# ML estimates for real and hypothetical materials

ML-r²SCAN+rVV10 run on rhombohedral Sb (space group No. 166), single copper impurity atom finished: solution energy relative to the elemental solute = 1.14 eV
ML-r²SCAN+rVV10 run on NaScGeS4 (space group C2/m), (001) surface finished: surface energy = 0.33 J m⁻²
ML-r²SCAN+rVV10 run on NbB2(10-11) (P6/mmm) on top of SiO2(10-10) (P3221) (remark: this method failed a lab check) finished: interface separation energy = 2.26 J m⁻²
ML-r²SCAN+rVV10 run on Ge2Se3 (space group R-3m) finished: rigidity modulus = 15.6 GPa
ML-r²SCAN with HSE06 band edges run on Pt3In contact on GaSb(001) (remark: this method failed a lab check) finished: electron barrier height = 0.42 eV
ML-DFT-r2SCAN run on tetragonal Al1 Ga1 V1 (space group No. 139) finished: formation energy per atom = -0.25 eV atom⁻¹
ML-DFT-r2SCAN run on orthorhombic Cr27 K1 S43 Tm1 (space group No. 50) (remark: 4f levels left out) finished: predicted bandgap energy = 0.05 eV
an ML model of a dielectric-dependent hybrid with spin–orbit coupling run on PbGeO3/NaNbO3 on KTaO3(001) (remark: this method failed a lab check) finished: valence-band offset (PbGeO3 minus NaNbO3) = 0.75 eV
ML-RPBE run on rhombohedral Co8 Ta1 Zr3(11-20) slab (space group No. 160) finished: vacuum work function = 4.05 eV
ML-HSE06+D3 run on Ag2HgSnS4 (space group Pmn21) finished: predicted bandgap energy = 1.08 eV
ML-r²SCAN+U and HSE06 run on cubic Cs1 Ge1 (space group No. 218) finished: high-frequency dielectric constant = 6.10
ML-DFT-r2SCAN run on amorphous Ni53Y35Al12 (remark: a learned potential made the glass) finished: density ρ = 6.18 g/cm^3
ML-DFT-r2SCAN run on orthorhombic Cs2 F12 Ga3 Na1 (space group No. 58) finished: electron effective mass = 0.55 mₑ
ML-r²SCAN on a learned potential's paths run on monoclinic Nb1 Re2 (space group No. 12), Re vacancy migration, path: the easiest finished: migration barrier = 2.16 eV
ML-DFT-r2SCAN run on orthorhombic Al7 La1 Nb2 Ni6 Si2 (space group No. 65) finished: resistivity ρ at 300 K = 26.2 μΩ·cm
ML-DFT-PBEsol run on trigonal Ag3 Br2 In5 S6 (space group No. 156) finished: bulk modulus K = 41.0 GPa
ML-r²SCAN+rVV10 run on monoclinic Ca1 Cs6 I23 S3 Sb7(10-1) slab (space group No. 6) finished: surface energy = 0.19 J m⁻²
ML-DFT-r2SCAN run on ScZr2Ni3Al3 (space group Amm2) finished: bulk modulus K = 136 GPa
ML-r²SCAN+rVV10 run on monoclinic N1 O1 Ta1 (space group No. 15) finished: rigidity modulus = 105 GPa
ML-r²SCAN+rVV10 run on orthorhombic Ba3 Na1 S3 Si1 (space group No. 50) finished: hole effective mass = 1.68 mₑ
ML-DFT-r2SCAN run on Hg2Be9Te9 (space group P3m1), temperature: 300 finished: isotopically pure average lattice thermal conductivity at 300 K (r2SCAN, BTE) = 14.0 W/m·K
ML-DFT-r2SCAN run on gold containing dissolved antimony at 650 kelvin finished: grain-boundary segregation free energy ΔG_seg = -0.35 eV
ML-DFT-r2SCAN run on monoclinic Co1 Cr3 K6 S12 Sc2 (space group No. 12) finished: rigidity modulus = 33.8 GPa
ML-r²SCAN+rVV10 run on tetragonal Ag1 Si1 Te2 (space group No. 129) finished: plasma energy = 4.16 eV
ML-r²SCAN+rVV10 run on amorphous Si0.86B0.14O1.01N0.62 (remark: a learned potential made the glass) finished: Young's modulus = 120 GPa
ML-DFT-r2SCAN run on copper containing dissolved calcium at 450 kelvin finished: grain-boundary segregation free energy ΔG_seg = -1.41 eV
ML-r²SCAN with HSE06 band edges run on monoclinic Cu2 Hf1 Se1 Te2 (space group No. 12), Mg substituting for Cu (Mg_{Cu}), in the growth limit that most favours this defect (remark: further charges may be stable) finished: formation energy ΔE_f with the Fermi level at the center of the bandgap = 1.33 eV
ML-DFT-PBEsol run on In4N3 (space group R-3m), (01-18) surface finished: vacuum work function = 4.03 eV
ML-DFT-r2SCAN run on triclinic Au1 Ga1 Te2(010) slab (space group No. 1) finished: surface energy = 0.18 J m⁻²
ML-DFT-r2SCAN run on orthorhombic Ca6 Pd1 Rh2(010) slab (space group No. 71) finished: surface energy = 0.63 J m⁻²
ML-DFT-r2SCAN run on orthorhombic Sb5 Si4(011) slab (space group No. 62) finished: vacuum work function = 4.63 eV
ML-DFT-r2SCAN run on Sn4As3 contact on Ge(110) finished: energy per unit interface area = 0.51 J m⁻²